Surrogate-model predictions

compound  space group  system  functional  remark  result
α-Al2O3  -  As on Al's site next to Fe on Al's site  surrogate HSE06  -  E_B (neutral) 0.4 eV
rutile (TiO2)  -  single Se atom replacing O directly beside Sr substituting for Ti  estimated HSE06  -  complex binding energy, Se_O(+2) + Sr_Ti(-2) → Se_O–Sr_Ti(0) 0.47 eV
HfZrO4  Pc  one Ga atom in place of a host Zr atom as a nearest neighbour of one Ca atom in place of a host Hf atom, an ordered alloy  estimated HSE06  -  complex binding energy for total charge 0 0.97 eV
wurtzite AlN  -  C on N's site next to Fe on Al's site  ML-HSE06  -  binding energy (positive if they attract) (C_N(+1) + Fe_Al(0) → C_N–Fe_Al(+1)) 0.87 eV
diamond  -  S at a C site next to interstitial Cl  ML-HSE06  -  binding energy (positive if they attract) (S_C(-1) + Cl_i(-1) → S_C–Cl_i(-2)) 2.6 eV
rhombohedral perovskite LaAlO3  -  substitutional In on the Al site next to a vacancy on the Al sublattice  ML-HSE06  shallow levels aren't counted  transition level above valence band (0/-3) 1.13 eV
HfSiO4  I41/amd  Ga on the O sublattice with the F interstitial as its nearest neighbour  ML-predicted HSE06  shallow levels aren't counted  -3/-4 level, VBM-referenced 6.3 eV
diamond cubic Si  -  complex of Bi on the Si sublattice and an interstitial Fe atom at nearest-neighbour separation  surrogate HSE06  shallow levels aren't counted  transition level above valence band (+1/0) 1.05 eV
wurtzite GaN  -  nearest-neighbor pair of an extra, interstitial O atom and interstitial Ga  estimated HSE06  shallow levels aren't counted  +3/+1 thermodynamic level below the CBM 1.99 eV
zinc-blende AlAs  -  Cl_As-Sb_Al complex  ML-predicted HSE06  -  fixed-charge binding energy for Cl_As(0) + Sb_Al(0) → Cl_As–Sb_Al(0) 1.33 eV
monoclinic HfO2  -  one Cu atom in an interstitial position as a nearest neighbour of a single F atom replacing O  ML-predicted HSE06  -  reaction energy gain for F_O(-1) + Cu_i(-1) → F_O–Cu_i(-2) 1.06 eV
α-quartz SiO2  -  As on Si's site next to Fe on Si's site  ML-HSE06  -  stabilization energy of the pair in As_Si(+1) + Fe_Si(0) → As_Si–Fe_Si(+1) 0.24 eV
cubic Y2O3  -  Ca at an Y site next to an extra, interstitial F atom  ML-HSE06  shallow levels aren't counted  E(0/-1) − E_VBM 1.28 eV
monoclinic ZrO2  -  one Ge atom in place of a host Zr atom with one Be atom in an interstitial position as its nearest neighbour  estimated HSE06  -  association energy for Ge_Zr(-2) + Be_i(+2) → Ge_Zr–Be_i(0) 1.85 eV
sphalerite ZnTe  -  Sc_Zn substitutional defect next to the O_i defect  ML-estimated HSE06  -  binding energy with pair and constituents neutral 0.31 eV
crystalline InGaZnO4, with Ga and Zn ordered in rows  -  Ti on Ga's site next to a vacancy of O  ML-HSE06  shallow levels aren't counted  (+3/+1) level measured from the valence band maximum 2.3 eV